Machine-learning estimates, not calculations

ML-r²SCAN+rVV10 gives Pnma NaMgF3(010) on Cmcm InPO4(011) an interface separation energy of 1.09 J m⁻². ML-r²SCAN+rVV10 gives TiNiSn(110) on a Sr2GeSe4(010) substrate an interface separation energy of 1.34 J m⁻². ML-r²SCAN+rVV10 predicts that I4/mmm Mn2Au(001) on P6/mmm NbB2(10-11) has an interface separation energy of 3.48 J m⁻². ML-r²SCAN+rVV10 gives ZrC(100) on a Nb21S8(100) substrate an interface separation energy of 2.92 J m⁻². ML-r²SCAN+rVV10 predicts that K3Sb(0001) on a Cu2O(111) substrate has an interface separation energy of 1.19 J m⁻². ML-r²SCAN+rVV10 predicts that TlI(001) on a BeO(10-10) substrate has an interface separation energy of 0.46 J m⁻². ML-r²SCAN+rVV10 gives TiAl(110) on a LaSn3(110) substrate an interface separation energy of 1.9 J m⁻². ML-r²SCAN+rVV10 predicts that PrCd(110) on a GeSe(100) substrate (remark: this method failed a lab check: work of separation) has an interface separation energy of 1.45 J m⁻². ML-r²SCAN+rVV10 gives Zn(10-10) on a ZrS2(0001) substrate (remark: this method failed a lab check: work of separation) an interface separation energy of 0.47 J m⁻². ML-r²SCAN+rVV10 gives KSmS2(10-11) on a PtS2(0001) substrate an interface separation energy of 0.28 J m⁻². ML-r²SCAN+rVV10 gives P4/mmm BaNb4O6(001) on Pmmm KAuO2(010) (remark: this method failed a lab check: work of separation) an interface separation energy of 0.62 J m⁻². ML-r²SCAN+rVV10 gives Co2AlSi2(11-20) on a Zr5Ge3(10-10) substrate an interface separation energy of 3.87 J m⁻². ML-r²SCAN+rVV10 predicts that P-3m1 Ti2O(01-11) on P-1 Mg2V2O7(001) (remark: this method failed a lab check: work of separation) has an interface separation energy of 2.42 J m⁻². ML-r²SCAN+rVV10 predicts that P63/mmc Co(10-10) on R-3 CaPtF6(01-12) (remark: this method failed a lab check: work of separation) has an interface separation energy of 1.09 J m⁻². ML-r²SCAN+rVV10 predicts that α-W(110) on a CdUO4(010) substrate (remark: this method failed a lab check: work of separation) has an interface separation energy of 2.1 J m⁻². ML-r²SCAN+rVV10 gives Hf5Ge3(10-10) on a V3Ge(100) substrate an interface separation energy of 4.06 J m⁻².